Surrogate-model predictions

{"formula": "tetragonal Ta₄N₅(001)/cubic ScPt(110) stack", "xc": "ML-estimated r²SCAN+rVV10", "work of separation [J m-2]": 2.3}